ML-r2SCAN meta-GGA predicts that CaZr3IN3O2 in C2, #5 has an estimated energy band gap of 2.12 eV.